Task: estimate the ML-r2SCAN+rVV10 result for KGaPaS3 [No. 63].
Answer: ΔHf -1.49 eV/atom

Q: What does ML-r2SCAN+U+rVV10 give for C8H14CoO12 [P-1]?
A: The ΔHf is -0.86 eV/atom.